Estimated by a model fitted to DFT

[estimated r2SCAN+rVV10] Pt (111) (Fm3̄m)/KLaTe₂ (101̄4) (R3̄m) stack (remark: this method failed a lab check: work of separation): work of separation W_sep = 1.63 J m⁻²
[estimated r2SCAN+rVV10] SnO₂ (110) (P4₂/mnm)/Ag₂GeS₃ (110) (Cmc2₁) stack: work of separation W_sep = 1.03 J m⁻²